Estimated by a model fitted to DFT

silicon carbide (110) [F-43m]/molybdenum ditelluride (0001) [P63/mmc] / estimated r²SCAN+rVV10 / interfacial work of separation: 0.5 J/m^2
rhenium (0001)/niobium disilicide (11−21) / estimated r²SCAN+rVV10 (remark: this method has passed no lab check, and failed one on pairs that react) / interfacial work of separation: 4.77 J/m^2
indium monotelluride (111) [Fm-3m]/scandium monosulfide (100) [Fm-3m] / estimated r²SCAN+rVV10 / interfacial work of separation: 0.94 J/m^2
sodium arsenide (0001) [P63/mmc]/SrGa2Te4 (110) [Cccm] / estimated r²SCAN+rVV10 / interfacial work of separation: 0.63 J/m^2
P42/mnm Bi2MgO6(110) on F-43m VFeSb(110) / estimated r²SCAN+rVV10 / interfacial work of separation: 4.57 J/m^2
YGe (001) [Cmcm]/niobium-tin (100) [Pm-3n] / estimated r²SCAN+rVV10 / interfacial work of separation: 2.85 J/m^2
indium antimonide (110) [F-43m]/copper indium sulfide (110) [I-42d] / estimated r²SCAN+rVV10 / interfacial work of separation: 0.55 J/m^2
gold (111) [Fm-3m]/Sb2Te (0001) [P-3m1] / estimated r²SCAN+rVV10 / interfacial work of separation: 1.05 J/m^2